Predictions of a model fitted to DFT for known or invented materials

We ran ML-r2SCAN on the Ti3SiC2–3C-SiC(100) interface and found that its interfacial energy σ is 0.94 J m⁻². When TiMnO3 (R-3) is calculated with ML-PBEsol+U, the high-frequency dielectric constant ε_∞ is 6.34.